Machine-learning estimates, not calculations

Cu2O in Pn-3m, Mo migration by the interstitial mechanism, cuprite, charge +3 / estimated r2SCAN / migration barrier 0.93 eV